Estimates from a network trained on simulations for real and hypothetical materials.

Calculations on Be2AlCr3Se8 in R-3m with ML-r2SCAN shifted to the HSE06 gap yield a direct absorption onset at α = 1 μm⁻¹ of 2.10 eV.
With ML-r2SCAN, we obtain for TiSiTe in P4/nmm an rms electron group velocity at E_F of 5.30 ×10⁵ m/s.
With ML-r2SCAN, we obtain for BaTaF7 in Pa-3 a total integrated IR intensity of 2501 km/mol.
With ML-r2SCAN, we obtain for Ba3TaTl3Cu6Se16O3 in P1 a lattice vibrational free energy at 200 K of -6.0 meV/atom.
Calculations on C₈H₁₅BrP₄O₃ in P-1 with ML-r2SCAN + SOC yield a valence-band spin-splitting coefficient α of 0.0000 eV Å.
Calculations on TaV5Ir2 in P-4m2 with ML-r2SCAN yield a predicted E_gap with SO coupling of 0.00 eV.
Calculations on Cr₄Co₃Ir₃Rh₆ in Cm with ML-r2SCAN yield an intensity reflection coefficient at 650 nm of 68.8 %.
With ML-r2SCAN+U and HSE06, we obtain for Ga₂GeO₅ in P-1 a total integrated IR intensity of 5463 km/mol.
Calculations on La₂Ru₃C₅ in C2 with ML-r2SCAN yield a v_m of 3.27 km/s.
Calculations on N₂₄H₂₀BBa in I-42m with ML-r2SCAN+rVV10 and r2SCAN yield a max. longitudinal piezo coefficient e of 0.07 C/m².
Calculations on TiHf₃N₂ in P-3m1 with ML-r2SCAN yield a reflectivity at the dip of 41.9 %.
Calculations on Mg₂Co₃Fe in R-3m with ML-r2SCAN yield a bulk resistivity times mean free path along the axis where the product is largest of 11.1 ×10⁻¹⁶ Ω m².
Calculations on Sr₂Au₄Bi₃Nb in P-4m2 with ML-r2SCAN+rVV10 yield a light transmittance τ_v of a 10 nm layer of 25.3 %.
With ML-r2SCAN+rVV10, we obtain for CsGaS₃ in P2₁/c a lattice vibrational free energy at 50 K of 34.2 meV/atom.
Calculations on Sr₅OS₄ in I4 with ML-r2SCAN+rVV10 and r2SCAN yield a highest shear-mode piezoelectric charge coefficient of 4.6 pC/N.
With ML-r2SCAN, we obtain for Mg4ScO5 in I4/m a stiffness matrix element C11 of 310 GPa.
Calculations on MnGa₂I₂F₆ in C2/m with ML-r2SCAN+U+rVV10 shifted to the HSE06 gap yield an Abbe value of 26.5.
With ML-r2SCAN, we obtain for Th₂SiPdRuAu in F-43m an intensity reflection coefficient at 633 nm of 50.5 %.
Calculations on Mg₁₄AgZn in P4/mmm with ML-r2SCAN yield an intensity reflection coefficient at 550 nm of 91.0 %.
Calculations on Ni8Te6SeS in P-3m1 with ML-r2SCAN yield a calculated density of 7.29 g/cc.
Calculations on Zr₄Ge in Imma with ML-r2SCAN yield a ħω_p,min of 1.88 eV.
Calculations on Sc₆Re₃Pt₄Rh₉ in P3m1 with ML-r2SCAN yield a spin polarization P of the electric current of -2 %.
With ML-r2SCAN, we obtain for Y₃AgCu₄ in R-3m an interband ε_2 at 0.5 eV of 100.
With ML-HSE06, we obtain for AgGaV₂O₇ in P2₁/c a total magnetic moment per atom of 0.000 μ_B/atom.